ZnS (001) covered by LaSn3 was studied in ML-r²SCAN, where its interface energy equals -0.45 J/m².

Within ML-r²SCAN, AlTaO3 [Pnma] is found to have a predicted band gap of 0.47 eV.

Cr2MoCu3B12 [#12] was studied in ML-HSE, where its predicted band gap equals 0.00 eV.

Within an ML model of a learned potential, amorphous Si74Al20Ti6 oxide is found to have a density of 2.27 g/cm³.

Within ML-r²SCAN, Mg solute in Co at 850 K is found to have a free energy of segregation to grain boundaries of -0.51 eV.

Within ML-r2SCAN+U, BiSr2K3O6 [#12] is found to have a mean electron mass of 0.54 electron masses.

a-S58Te29Ga13 was studied in ML-r2SCAN+rVV10 (remark: a learned potential made the glass), where its formation energy equals -0.18 eV/atom.

Al solute in Pt at 500 K was studied in ML-r²SCAN, where its free energy of segregation to grain boundaries equals -0.03 eV.